Estimates, from a fitted model

ML-estimated shear modulus G [GPa]:
Ba8Ga22.9Ge23.1 is 30.3
diboron triselenide is 12.1
FeSnB is 77
Sm2Hf2O7 is 94
TlH2N4O4 is 7.1
Sr2BiSbO6 is 55